Estimates, from a fitted model

# ML-estimated ε_0; ML-estimated Debye temperature [kelvins]; ML-estimated volume modulus [GPa]
Ca2GeCl2O3 (space group I4), 8 340 52
Fe4La3O27Se6Y3, 15 370 88
Ba2In0.92V0.08NbMo0.02O6.06, 34 450 153
InK3P2, 11 230 22.5
OPSbSr4, 24 270 49.4
Ba2YNb0.95Sb0.05Ce0.016O6.032, 40 460 144
Fe0.31Cr1.69O3, 15 640 215
Ba3Mg2Se5, 12 220 42.0
Ba2DyNbCe0.0144Fe0.0036O6.04, 41 440 149
Ca5Nb2Se15Ta2, 28 230 51
Ni1.66Mg0.34GeO4, 9 590 188
AlLa2O13Ti3V, 31 490 139
Ca2GdO6Sb, 18 480 144
Ca5Nb2O15Ta2, 34 490 136
CoGa2Se4, 11 240 44.3
F13LiPt3Rb6, 5.7 210 30.7
Ba1.96YbCe0.018NbBi0.04O6.04, 36 400 136
La1.96Nb0.04MgSnO6, 21 460 147
B2FeGaO6, 12 690 192
Sr5Ta4Te15, 25 150 35.9
GaO6TaTi, 36 570 205
Mg3O13P2Sm2Sn, 11 490 117
H9O5Tl, 9 240 17.6
CsGdO7Ta2, 43 350 93